Estimates for ideal, clean interfaces

[surrogate r²SCAN+rVV10] Im3̄m Li (100)/Pca2₁ ZrO₂ (100) junction (remark: this method failed a lab check: work of separation): W_sep = 1.64 J/m²
[surrogate r²SCAN+rVV10] Pm3̄n Nb₃Au (111)/F4̄3m ZnS (111)B junction (remark: this method failed a lab check: work of separation): W_sep = 2.38 J/m²
[surrogate r²SCAN+rVV10] I222 Ag₂BaSnSe₄ (001)/P4/nmm BiOF (001) junction: W_sep = 0.42 J/m²
[surrogate r²SCAN+rVV10] P6₃/mmc LiNbO₂ (0001)/Pnna BiNbO₄ (100) junction: W_sep = 1.14 J/m²
[surrogate r²SCAN+rVV10] I4/m Ti4O5(001) on P-3m1 Ni2In3(01-11): W_sep = 1.49 J/m²
[surrogate r²SCAN+rVV10] Be (0001) coating on GaN (112̄0) (wurtzite structure) (remark: this method failed its lab check): W_sep = 1.9 J/m²
[surrogate r²SCAN+rVV10] I4/mcm Ta₅Ge₃ (110)/P6₃/mmc V₂GaC (0001) junction: W_sep = 5.24 J/m²
[surrogate r²SCAN+rVV10] F-43m GaSb(110) on Imma Zn2SnO4(100) [spinel (110)]: W_sep = 1.12 J/m²
[surrogate r²SCAN+rVV10] C2/m TiO (201)/Fm3̄m Ni (100) junction: W_sep = 3.21 J/m²
[surrogate r²SCAN+rVV10] I4/m Ti₅Te₄ (110)/Fm3̄m La (111) junction: W_sep = 1.59 J/m²
[surrogate r²SCAN+rVV10] Pa-3 MgTe2(100) on P21/c LaVO4(001): W_sep = 0.65 J/m²
[surrogate r²SCAN+rVV10] Im3̄m W (110)/Fm3̄m NaCl (100) junction (remark: this method failed a lab check: work of separation): W_sep = 0.3 J/m²
[surrogate r²SCAN+rVV10] I4/mcm Zr₂Si (001)/Fd3̄m ScNi₂ (100) junction: W_sep = 4.03 J/m²
[surrogate r²SCAN+rVV10] R3̄m Bi₂Te₂Se (0001)/R3̄m AgScO₂ (0001) junction: W_sep = 0.96 J/m²
[surrogate r²SCAN+rVV10] Pm3̄m NiAl (110)/P3̄m1 Ba₃MgNb₂O₉ (112̄0) junction (remark: this method failed a lab check: work of separation): W_sep = 1.38 J/m²
[surrogate r²SCAN+rVV10] Fm3̄m Co₂MnSi (110)/I4̄2d CuInS₂ (101) junction (remark: this method failed a lab check: work of separation): W_sep = 1.71 J/m²
[surrogate r²SCAN+rVV10] P63/mmc NbSe2(0001) on P63/mmc InGaO3(10-10) (remark: this method failed a lab check: work of separation): W_sep = 0.39 J/m²
[surrogate r²SCAN+rVV10] I4/mcm CuAl₂ (101)/R3̄m Ba₃As₂O₈ (011̄2) junction (remark: this method failed a lab check: work of separation): W_sep = 1.1 J/m²
[surrogate r²SCAN+rVV10] Fm3̄m ZrO₂ (110)/Pnma ScAlO₃ (100) junction: W_sep = 2.42 J/m²
[surrogate r²SCAN+rVV10] P42/mnm CrO2(101) on P-6m2 LiPd(10-10): W_sep = 2.33 J/m²
[surrogate r²SCAN+rVV10] Fd3̄m ZrW₂ (110)/Fm3̄m Ag (100) junction: W_sep = 3.02 J/m²
[surrogate r²SCAN+rVV10] Pmc2₁ AlGaN₂ (010) [wurtzite (10-10)]/Pnma Ca₂Sn (100) junction: W_sep = 1.7 J/m²
[surrogate r²SCAN+rVV10] Fm3̄m TaC (100)/Fm3̄m ScAs (100) junction: W_sep = 1.11 J/m²
[surrogate r²SCAN+rVV10] Ag (001) coating on SrMoO₄ (001) (scheelite structure) (remark: this method failed a lab check: a work of adhesion's change between two substrates): W_sep = 0.55 J/m²